Surrogate-model predictions

monoclinic HfO2, vacant Hf site directly beside the La-on-Hf substitution / ML-estimated HSE06 / binding energy (attraction positive) for La_Hf(-1) + v_Hf(+1) → La_Hf–v_Hf(0): 1.34 eV
4H-SiC, nearest-neighbor pair of tin at a carbon site and a fluorine atom occupying a carbon site / estimated HSE06 / fixed-charge binding energy (q = +3): 0.91 eV